Estimates, from a fitted model

# ML-estimated Debye temperature θ_D [K]
EuSi4Ni2: 404
H8P6TeBr2O2: 192
calcium iridium germanide CaIrGe3: 250
cerium cobalt molybdenum phosphide CeCo2Mo2P5: 451
yttrium platinum silicide YPtSi3: 369
Eu0.02Mn2.13Ir5B2: 295
La5Ge3Au: 200
intermetallic EuSnRh: 210
MgCu2S2O: 331
intermetallic LuMgPt4: 251
SnCu2BaTe2Se2: 196
gold platinum telluride Au0.6Pt0.4Te2: 185
gallium chromium oxide Ga3Cr9O2: 460
rhenium molybdenum sulfide Re2Mo4S8: 307
CaAs3Pt: 254
Hf0.03Nb20.37Fe5.7Ge3.9: 416